Estimates, from a fitted model

ML-estimated modulus of rigidity [GPa]
V2S5 [Cc] | 23.6
PrSi<sub>0.78</sub>COs<sub>2.22</sub> | 94
Pb<sub>0.85</sub>In<sub>0.15</sub>Te | 21.5
La<sub>6</sub>Al<sub>5</sub>Au<sub>3</sub> | 29.1
Ba<sub>3</sub>Ga<sub>2</sub>Si<sub>3</sub>O<sub>12</sub> | 48.8
CdAg<sub>2</sub>P<sub>2</sub>O<sub>7</sub> | 26.0
YAlSb | 37.5
Ho5H9O12 | 46.3
NbFeMo | 88
Sr(HO)<sub>2</sub> | 19.6
ScO<sub>12</sub> | 10.3
Ni<sub>0.92</sub>Fe<sub>0.08</sub>O | 87
SrMg(GeO<sub>3</sub>)<sub>2</sub> [C2/c, No. 15] | 56
Ba6Cs2Cr2Os2O17 | 33.2
CaFe2B2 | 65
Si<sub>2</sub>AlNi | 65
Ba<sub>6</sub>Li<sub>2</sub>Cr<sub>2</sub>Ge<sub>2</sub>O<sub>17</sub> | 34.7
Mg<sub>3</sub>Ga<sub>0.7</sub>Si<sub>3</sub>Al<sub>1.3</sub>Se<sub>12</sub> [Ia-3d, No. 230] | 22.2
Ti4PbAs3 | 61
K<sub>5</sub>Sn<sub>4</sub>Au<sub>8</sub> | 14.3
WFe | 116
Nb<sub>0.7</sub>V<sub>0.3</sub> | 37.8
Mn4.95Fe0.05Ge3 | 58
Eu0.982Mn0.018O2Ag2 | 27.2
LuPd<sub>0.9</sub>Ir<sub>0.1</sub>P [F-43m, No. 216] | 55
Fe<sub>2.98</sub>Ge<sub>0.08</sub>O<sub>3.92</sub> | 55
Na<sub>0.968</sub>Ca<sub>0.03</sub>Al<sub>0.97</sub>Mg<sub>0.032</sub>Si<sub>2</sub>O<sub>6</sub> | 84
Nb<sub>1.14</sub>Mn<sub>1.86</sub> | 88
BeBi [Pbca] | 33.4
W<sub>6</sub>AlSiC<sub>4</sub> | 130
SrLuS<sub>2</sub>Cl | 27.4
AlGe4SiTi6 | 87